Estimates for ideal, clean interfaces

Formula, Theory, Remark, Work of separation [J/m²]
Ti-terminated Ti5Si3(0001) covered by Rh(111), surrogate r2SCAN+rVV10, "this method has passed no lab check, and failed one on pairs that react", 5.28
cubic antiperovskite K3AuO(100)/cubic LiCl(100) interface, surrogate r2SCAN+rVV10, -, 0.26
I41/amd Sn(110) on Pnma Ca2Si(001), surrogate r2SCAN+rVV10, this method failed a lab check: work of separation, 1.52
cubic ZrRh3(100)/tetragonal Hf3Ge(100) interface, surrogate r2SCAN+rVV10, -, 5.29